ML-HSE06 + spin-orbit coupling gives the interface of Al₀.₁₈₇₅Ga₀.₈₁₂₅As₀.₄₃₇₅P₀.₅₆₂₅ with In₀.₂₅Al₀.₆₈₇₅Ga₀.₀₆₂₅As grown on InP(001) (remark: this method failed a lab check) a VBM of Al₀.₁₈₇₅Ga₀.₈₁₂₅As₀.₄₃₇₅P₀.₅₆₂₅ relative to In₀.₂₅Al₀.₆₈₇₅Ga₀.₀₆₂₅As of 0.27 eV. ML-r2SCAN predicts that CdZn₄ (Cmcm) has an estimated band gap of 0.00 eV. ML-r2SCAN predicts that a neutral Ni vacancy in Ni9Ga8Si8 (F-43m) (Ni-rich) has an E_f of 0.48 eV. ML-r2SCAN predicts that LuCSbO6 (P1) has an ε(0) of 9.8. ML-r2SCAN+U gives the Fe–Ti antisite pair in Ti₃FeNi₃As₂O₁₅ (Pc) (charge: 0) an energy required to interchange two atoms on nearby lattice sites of 0.42 eV. ML-r2SCAN+D4 predicts that Al4N3 (R-3m) has a K_0 of 171 GPa. ML-r2SCAN+rVV10 with HSE06 band edges predicts that the TiAlN₂(001) [rock salt (100)]/Mg₃Sb₂(101̄1) contact (remark: this method failed a lab check) has an E_c − E_F at the interface of -0.23 eV. ML-r2SCAN with HSE06 band edges predicts that a Ho-for-Pd substitution in PdO₂ (C2/c) (optimal growth conditions for forming the defect) (remark: further charges may be stable) has a formation energy with the Fermi level at midgap of 2.59 eV.